Neural-network predictions for materials that may not exist (not calculations).

monoclinic Cs2Li2PuS4 in C2/m by ML-hybrid DFT (HSE06) → estimated E_gap 1.80 eV
monoclinic YMnInO5 in Cm by ML-hybrid DFT (HSE06) → estimated E_gap 3.11 eV
Cs8In2O7 in P21/c by ML-hybrid DFT (HSE06) → estimated E_gap 3.23 eV
rhombohedral Rb2Sn(TeO4)2 in R-3m by ML-hybrid DFT (HSE06) → estimated E_gap 3.25 eV
tetragonal Ag2HfCl6 in P42/mnm by ML-hybrid DFT (HSE06) → estimated E_gap 3.95 eV
C14H12N2O5S in P21/m by ML-hybrid DFT (HSE06) → estimated E_gap 3.18 eV
tetragonal FeZn3Si2 in P4/mmm by ML-hybrid DFT (HSE06) → estimated E_gap 0.00 eV
rhombohedral Cu2HgYSe4 in R-3m by ML-hybrid DFT (HSE06) → estimated E_gap 0.00 eV
monoclinic Sc8AlTl8In7O16 in Pc by ML-hybrid DFT (HSE06) → estimated E_gap 0.00 eV
hexagonal Ti7Bi2 in P-62m by ML-hybrid DFT (HSE06) → estimated E_gap 0.00 eV
LiYSrCl6 in P-31c by ML-hybrid DFT (HSE06) → estimated E_gap 6.65 eV
monoclinic Tm2Te4S11 in C2/c by ML-hybrid DFT (HSE06) (remark: 4f levels left out) → estimated E_gap 2.02 eV
hexagonal PrCuSn in P63mc by ML-hybrid DFT (HSE06) (remark: 4f levels left out) → estimated E_gap 0.00 eV
rhombohedral ThTaN3 in R3c by ML-hybrid DFT (HSE06) → estimated E_gap 2.61 eV
orthorhombic ScTaW2C4 in Pnnm by ML-hybrid DFT (HSE06) → estimated E_gap 0.00 eV
C9H10BrNO in Cc by ML-hybrid DFT (HSE06) → estimated E_gap 4.29 eV
InGe3Te in R-3m by ML-hybrid DFT (HSE06) → estimated E_gap 0.38 eV
monoclinic SrAuCl4 in P21/c by ML-hybrid DFT (HSE06) → estimated E_gap 1.74 eV
monoclinic Y7ScGe8Te24 in P21/m by ML-hybrid DFT (HSE06) → estimated E_gap 0.22 eV
CsInTe2 in C2/c by ML-hybrid DFT (HSE06) → estimated E_gap 2.27 eV
tetragonal AgMgNbO4 in P4122 by ML-hybrid DFT (HSE06) → estimated E_gap 3.77 eV
tetragonal AgMnSeF2 in P4/mmm by ML-hybrid DFT (HSE06) → estimated E_gap 0.00 eV
tetragonal Li8Mg2US12 in P42/nmc by ML-HSE06+D3 → estimated E_gap 1.90 eV
trigonal Sc2O2Se in P-3m1 by ML-hybrid DFT (HSE06) → estimated E_gap 2.10 eV